Neural-network predictions for known or invented materials (not first-principles results):

formula	symmetry	system	method	result
MgBaNbS6	C2/m	-	ML-r²SCAN	E_form -1.3 eV atom⁻¹
RhW₂Mo	Pmma, No. 51	(112) surface plane	ML-r²SCAN	WF 4.8 eV
Cu₂₄Al₇Sn	Imm2, No. 44	-	ML-r²SCAN	E_form -0.1 eV atom⁻¹
Si₂₉.₁Sr₃.₈Ti₁.₇O₆₅.₄ glass	-	-	an ML model of a learned potential	density 2.5 g/cm^3